crystal; theory; interfacial dipole [eV]
film of NaYS2(0001) on Ca3WO6(001), coincidence cell 4; ML-r2SCAN+rVV10; -1.21
Fm-3m NaCl(100) on Fm-3m PtS(111); ML-r2SCAN+rVV10; -1.17
film of Ba3In2O6(001) on ZnSe(100); ML-r2SCAN+rVV10; -1.96
film of NbIr(101) on SrSb2O6(10-12); ML-r2SCAN+rVV10; -0.08